Learned estimates of DFT results (not first-principles results)

The Cd_Co + Co_Cd antisite pair in Co$_3$CdTe$_4$ in P-43m (charge: 0) was studied in ML-r2SCAN+rVV10, where its swap energy ΔE$_{swap}$ for two nearby atoms equals 0.2 eV.

The Te_Bi + Bi_Te antisite pair in BiAuTe$_2$ in R3m (charge: 0) was studied in ML-r2SCAN, where its swap energy ΔE$_{swap}$ for two nearby atoms equals 1.1 eV.

Within ML-r2SCAN, Cr and Al on each other's sites in AlCrS3 in Pnma (charge: 0) is found to have a swap energy ΔE$_{swap}$ for two nearby atoms of 1.8 eV.

Within ML-r2SCAN, Rh and Ru on each other's sites in MnRuRhSb in F-43m (charge: 0) is found to have a swap energy ΔE$_{swap}$ for two nearby atoms of 0.0 eV.

S/Ge site exchange in ZnRb<sub>2</sub>GeS<sub>4</sub> in Fddd, No. 70 (charge: 0) was studied in ML-r2SCAN+rVV10, where its swap energy ΔE$_{swap}$ for two nearby atoms equals 4.5 eV.

The Se_Th + Th_Se antisite pair in Th$_2$Si$_7$Se$_8$S$_6$ in C2 (charge: 0) was studied in ML-r2SCAN+rVV10, where its swap energy ΔE$_{swap}$ for two nearby atoms equals 4.7 eV.

Within ML-r2SCAN, the La_Y + Y_La antisite pair in LaYTa$_2$O$_8$ in P2$_1$/c (charge: 0) is found to have a swap energy ΔE$_{swap}$ for two nearby atoms of 0.4 eV.

The Ga_Sr + Sr_Ga antisite pair in Sr$_6$GaO$_8$ in Fm-3m (charge: 0) was studied in ML-r2SCAN, where its swap energy ΔE$_{swap}$ for two nearby atoms equals 2.2 eV.

The Ga_Pt + Pt_Ga antisite pair in GaPt$_3$C in Pm-3m (charge: 0) was studied in ML-r2SCAN, where its swap energy ΔE$_{swap}$ for two nearby atoms equals 1.2 eV.

The Mg_Sc + Sc_Mg antisite pair in Sc$_3$MgRu$_2$ in P4/mmm (charge: 0) was studied in ML-r2SCAN, where its swap energy ΔE$_{swap}$ for two nearby atoms equals 1.0 eV.

Within ML-r2SCAN+rVV10, the N_O + O_N antisite pair in C$_{14}$H$_{20}$N$_2$CsO$_2$P in Cc (charge: 0) is found to have a swap energy ΔE$_{swap}$ for two nearby atoms of 1.1 eV.

The Mg_Ge + Ge_Mg antisite pair in SrMgGe$_3$ in Cmcm (charge: 0) was studied in ML-r2SCAN, where its swap energy ΔE$_{swap}$ for two nearby atoms equals 0.9 eV.

Within ML-r2SCAN, the Nb_Ti + Ti_Nb antisite pair in Ti$_3$Nb$_{21}$Ga$_2$Mo$_{10}$ in Fmmm (charge: 0) is found to have a swap energy ΔE$_{swap}$ for two nearby atoms of -0.3 eV.

Within ML-r2SCAN+rVV10, the P_Se + Se_P antisite pair in PSe$_2$ in C2 (charge: 0) is found to have a swap energy ΔE$_{swap}$ for two nearby atoms of 1.2 eV.

The Pb_Si + Si_Pb antisite pair in Zr$_3$Be$_2$PbSi$_2$Bi in P3m1 (charge: 0) was studied in ML-r2SCAN, where its swap energy ΔE$_{swap}$ for two nearby atoms equals 0.7 eV.

Within ML-r2SCAN+rVV10, the Hg_Mg + Mg_Hg antisite pair in ordered Mg$_{0.75}$Hg$_{0.25}$S in P-43m (charge: 0) is found to have a swap energy ΔE$_{swap}$ for two nearby atoms of 0.0 eV.

Within ML-r2SCAN+rVV10, Mn and Sb on each other's sites in MnSbTe3 in Pnma (charge: 0) is found to have a swap energy ΔE$_{swap}$ for two nearby atoms of 0.5 eV.

Within ML-r2SCAN, the Co_Ge + Ge_Co antisite pair in Co$_9$GePt$_2$ in Cmmm (charge: 0) is found to have a swap energy ΔE$_{swap}$ for two nearby atoms of 0.0 eV.

The Ni_Sc + Sc_Ni antisite pair in ScNi in Cmcm (charge: 0) was studied in ML-r2SCAN, where its swap energy ΔE$_{swap}$ for two nearby atoms equals 3.3 eV.

The As_Al + Al_As antisite pair in Ba$_6$Sr$_3$Al$_6$As$_8$P$_4$ in Pnma (charge: 0) was studied in ML-r2SCAN+rVV10, where its swap energy ΔE$_{swap}$ for two nearby atoms equals 2.7 eV.

Ta/V site exchange in TaVFe in Cmcm (charge: 0) was studied in ML-r2SCAN, where its swap energy ΔE$_{swap}$ for two nearby atoms equals 0.2 eV.

Within ML-r2SCAN, the Zn_Sc + Sc_Zn antisite pair in Sc$_2$Zn$_2$O in Fd-3m (charge: 0) is found to have a swap energy ΔE$_{swap}$ for two nearby atoms of 3.2 eV.

Within ML-r2SCAN, the Fe_Si + Si_Fe antisite pair in YFeSi in Pnma (charge: 0) is found to have a swap energy ΔE$_{swap}$ for two nearby atoms of 2.0 eV.

Within ML-r2SCAN, the Ge_Sc + Sc_Ge antisite pair in Sc$_7$TaGe$_{15}$ in P2$_1$ (charge: 0) is found to have a swap energy ΔE$_{swap}$ for two nearby atoms of 2.3 eV.

The Ca_Sr + Sr_Ca antisite pair in CaSrSi$_2$O$_6$ in C2/c (charge: 0) was studied in ML-r2SCAN, where its swap energy ΔE$_{swap}$ for two nearby atoms equals 0.3 eV.

The Cr_Ir + Ir_Cr antisite pair in Cr$_3$Ge$_3$Ir in Pm-3n (charge: 0) was studied in ML-r2SCAN, where its swap energy ΔE$_{swap}$ for two nearby atoms equals 0.9 eV.

Within ML-r2SCAN+rVV10, the Y_Se + Se_Y antisite pair in YSe$_2$ in P-3m1 (charge: 0) is found to have a swap energy ΔE$_{swap}$ for two nearby atoms of 3.8 eV.

The Se_Sr + Sr_Se antisite pair in Sr$_2$SeO$_4$ in Pna2$_1$ (charge: 0) was studied in ML-r2SCAN, where its swap energy ΔE$_{swap}$ for two nearby atoms equals 4.5 eV.

The Rh_Nb + Nb_Rh antisite pair in Nb$_4$Te$_6$PtRh$_3$O$_2$ in P2$_1$/m (charge: 0) was studied in ML-r2SCAN, where its swap energy ΔE$_{swap}$ for two nearby atoms equals 2.7 eV.

The Ge_Si + Si_Ge antisite pair in ordered TiGe$_{0.125}$Si$_{0.875}$ in P-1 (charge: 0) was studied in ML-r2SCAN, where its swap energy ΔE$_{swap}$ for two nearby atoms equals 0.0 eV.

The Ge_Ba + Ba_Ge antisite pair in Ba$_3$Ge in P4$_2$/n (charge: 0) was studied in ML-r2SCAN, where its swap energy ΔE$_{swap}$ for two nearby atoms equals 2.8 eV.

Within ML-r2SCAN, the Ru_Ge + Ge_Ru antisite pair in NRu$_2$Ge$_2$ in I4/mmm (charge: 0) is found to have a swap energy ΔE$_{swap}$ for two nearby atoms of 2.7 eV.